A fitted model's guesses for real and hypothetical materials:

Compound & Symmetry & Functional & Remark & Result \\
\hline
YSbCu$_2$O$_2$S$_2$ & P4mm, tetragonal & ML-r²SCAN & - & m$_e$* 0.32 m₀ \\
Ti$_8$SiMoC & P6/mmm, hexagonal & ML-r²SCAN & - & ρ(300 K) 137 micro-ohm cm \\
film of NbB$_2$ on c-BN(110) & - & ML-r²SCAN & - & interface energy per unit area 3.87 J m⁻² \\
a-HfSiO$_4$ with a largely disordered ZnZr overlayer, with 4.5 O/nm² at the interface & - & ML-r²SCAN & a learned potential made the glass; this method failed a lab check & effective work function of the metal on the dielectric 4.05 eV \\